Formula & Symmetry & Case & Theory & Remark & Result \\
\hline
Cl12 Cu2 Mg1 Rh2 Sn1 & P4₂nm, tetragonal & - & ML-DFT (r2SCAN) & - & m_e* 2.36 m₀ \\
hexagonal HfB₂(112̄0) on tetragonal ZnSnSb₂(100) & - & - & ML-r2SCAN+rVV10 with HSE06 band edges & this method failed a lab check & E_c − E_F at the interface 0.39 eV \\
Cs2TiSe3 & C2/m & N on Se's site & ML-DD-RSH-CAM & further charges may be stable & (0/+) CTL above the VBM 0.89 eV \\
Ag(001)/antifluorite-type Na₂O(111) interface & - & - & ML-r2SCAN+rVV10 with HSE06 band edges & - & E_c − E_F at the interface 2.37 eV \\
B6 Ba7 O18 Zr1 & R3̄, rhombohedral & Er at the Zr position & ML-r2SCAN with HSE06 band edges & further charges may be stable; 4f levels left out & (-/0) CTL above the VBM 1.21 eV \\
I2 O12 Pb1 Ta2 Zn1 & R3̄, rhombohedral & - & ML-DFT (r2SCAN) & - & shear modulus 40.1 GPa \\
Tl in Ru at 550 K & - & - & ML-DFT (r2SCAN) & - & intergranular segregation free energy -0.97 eV \\
Ba4GaTaO8 & Cmmm & - & ML-DFT (r2SCAN) & - & low-frequency dielectric constant 22.9 \\
largely disordered Y₃Mo electrode on Al₂O₃, with 7 O/nm² at the interface & - & - & ML-DFT (r2SCAN) & a learned potential made the glass; this method failed a lab check & effective workfunction Φ_eff 3.07 eV \\
Pd4 Rb2 S17 U6 & P4/mnc, tetragonal & - & ML-DFT (r2SCAN) & - & r2SCAN electronic dielectric constant 9.5 \\
Cs1 Ho1 Te3 Zn1 & Cmcm, orthorhombic & Li at the Zn position & ML-hybrid DFT (HSE06) & further charges may be stable; 4f levels left out & (-/0) CTL above the VBM 0.03 eV \\
a-Lu–Te–S (25 at.% Lu, 27 at.% Te and 48 at.% S) & - & - & ML-r2SCAN with HSE06's shift & a learned potential made the glass; this method failed a lab check & estimated Tauc band gap 1.49 eV \\